Estimates, from a fitted model

Columns: ML-estimated E_g [eV]; ML-estimated highest zone-center phonon frequency [wavenumbers]
K0.88Ti3FeO8 (potassium titanium iron oxide) | 2.06, 861
Mg4O3 (magnesium oxide) [I41/amd] | 4.64, 571
As3LiMg4O12 | 5.54, 951
KNi2V3O10 (potassium nickel vanadium oxide) | 1.82, 960
Ba0.2Sr0.8O (barium strontium oxide) | 4.92, 338
Zn2GeSe4 | 2.11, 274
Ba3LaO12Sb3 | 3.81, 758
Br9Ca3Sb | 3.44, 226